Machine-learning estimates, not calculations

The Na_Al substitutional defect in the first coordination shell of Mg on the Al sublattice in wurtzite AlN was studied in estimated HSE06, where its binding energy for all-neutral constituents equals 0.63 eV. Within ML-predicted HSE06, substitutional tungsten on the zinc sublattice beside a Sn_Zn substitution in zinc-blende ZnS (remark: shallow levels aren't counted) is found to have a +1/0 level relative to the VBM of 2 eV.